Source of all values: a machine-learned model estimating the named method's output, not calculations or measurements. Some random noise has been added.

The pairing energy (neutral defects, positive if bound) obtained with estimated HSE06 hybrid DFT for the vacancy–hafnium complex (V(O)–Hfᵢ) in rutile germanium dioxide (P4₂/mnm) is about 1.07 eV.
In this work, the interstitial trapping energy for an extra manganese atom between lattice sites attached to a monovacancy with two Be substituted in its first shell in diamond-cubic Ge (Fd-3m) (remark: all defects neutral) at the estimated HSE06 hybrid DFT level is 2.6 eV.
System: an overlayer of Ta(110) on corundum-structured Al2O3(11-20) with 9.8 chlorine atoms per square nanometre at the buried interface (remark: not checked against measurements); functional: estimated r2SCAN meta-GGA; work of separation (relaxed, with the impurity staying on whichever surface gives the lower energy): 0.2 J/m^2.
Based on estimated HSE06 hybrid DFT, the E_bind (isolated defects minus complex) for neutral pair from neutral constituents for a missing C atom complexed with a Ta interstitial defect in 3C-carborundum is estimated at 3.93 eV.
Based on estimated r2SCAN meta-GGA, the interfacial segregation energy (energy at the preferred interface site, taking the semiconductor interior as zero) for one zirconium atom in an interstitial position at the V3B2/Si(001) interface (remark: an idealized interface) is estimated at -2.8 eV.
For Te on C's site next to interstitial Co in 3C-SiC (F-43m), the binding energy E<sub>b</sub> (neutral pair from neutral constituents, positive = bound) at the estimated HSE06 hybrid DFT level of theory is -0.3 eV.
[estimated HSE06 hybrid DFT] The E_bind (neutral pair from neutral constituents, positive means attraction) for the P–Al complex (P_O–Al_i) in sinoite (disilicon dinitride oxide) is 5.03 eV.
Here the binding energy (positive if they attract) (between neutral defects) for the O-Cr pair (O_Ge–Cr_i) in zincblende SiGe (F-43m, No. 216, ordered alloy) is given by estimated HSE06 hybrid DFT as 2.2 eV.
The binding energy E_b for neutral defects (> 0 is attractive) for B-site Nb complexed with N-site Si in boron nitride (#216), according to estimated HSE06 hybrid DFT, is 3.57 eV.
Estimated r2SCAN meta-GGA segregation energy (dopant energy at the best interface site minus that inside the semiconductor) for magnesium at a site normally held by Ge where Sb (arsenic type) meets Ge(110) (remark: an idealized interface): -1.1 eV.
Evaluating the binding energy Eb (neutral pair from neutral constituents, > 0 is attractive) for W on Si's site next to interstitial B in diamond cubic Si (Fd-3m) with estimated HSE06 hybrid DFT gives about 4.2 eV.
If you need the association energy (positive = bound) for neutral pair from neutral constituents for the vacancy–tungsten complex (V_Ge–W_i) in zinc-blende Si0.5Ge0.5 (F-43m, an ordered alloy), estimated HSE06 hybrid DFT gives 2.88 eV.
When a defect pair of a substitutional Li impurity and a substitutional Re impurity in diamond-cubic germanium (Fd-3m) is treated with estimated HSE06 hybrid DFT, the binding energy (positive if they attract) (between neutral defects) is 1.5 eV.
Q: What is the estimated r2SCAN meta-GGA impurity-modified work of separation for Re(0001) deposited over 8.0 carbon atoms per square nanometre on β-silicon nitride-structured Si3N4(0001) (remark: not checked against measurements)? A: about 3.06 J/m^2.
For the interface segregation energy (referenced to the dopant inside the semiconductor, negative if the best interface site attracts it) of the Bi_Si substitutional defect placed at the In-on-Si(110) interface (remark: an idealized interface), estimated r2SCAN meta-GGA yields -1.8 eV.
For the binding energy of the complex (neutral pair from neutral constituents, positive = bound) of an Ag–Zr defect pair (Agᵢ–Zr_Ge) in diamond-cubic Ge, estimated HSE06 hybrid DFT yields 2.25 eV.
Note that the estimated r2SCAN meta-GGA interfacial work of separation for the Ag(001)/TiN(110) interface after the addition of 1.2e15 carbon atoms per square centimetre (remark: not checked against measurements) is 1.4 J/m^2.
